| crystal | symmetry | functional | remark | highest-frequency Γ mode without LO–TO splitting [cm^-1] |
|---|---|---|---|---|
| Ba5SeO4 | #71 | ML-r2SCAN+rVV10 | without LO-TO splitting | 358 |
| C12H13N5O5 | #4 | ML-r2SCAN+rVV10 | without LO-TO splitting | 3320 |
| La2Cd9Si3PoO17 | #2 | ML-r²SCAN | without LO-TO splitting | 963 |
| CsIn3O5 | #62 | ML-r²SCAN | without LO-TO splitting | 656 |
| SiOF2 | #20 | ML-r2SCAN+rVV10 | without LO-TO splitting | 1150 |
| PbBi4Te7 | #164 | ML-r2SCAN+rVV10 | without LO-TO splitting | 144 |
| Ca2LaSbO6 | #148 | ML-r²SCAN | without LO-TO splitting | 698 |
| SnGeS2 | #26 | ML-r2SCANh | without LO-TO splitting | 327 |